Learned estimates of DFT results for materials that may not exist (not calculations)

Crystal & Symmetry & Method & Remark & Result \\
\hline
YNiSi2 & P4/nmm, no. 129 & ML-DFT (r2SCAN) & - & formation energy -0.8 eV per atom \\
melt-quenched amorphous 73SiO2–14HfO2–13ZrO2 (mol%) & - & ML-r2SCAN+rVV10 & a learned potential made the glass & formation energy -3.1 eV/atom \\